Q: What does ML-HSE06 give for a native phosphorus interstitial in SrNa$_{2}$P$_{4}$O$_{12}$ (P4/nbm) (remark: further charges may be stable)?
A: The (+/0) defect level above the top of the valence band is 4.32 eV.

Task: estimate the ML-PBEsol result for TcMoLa$_{5}$C$_{7}$ (Amm2).
Answer: elastic shear modulus 46.6 GPa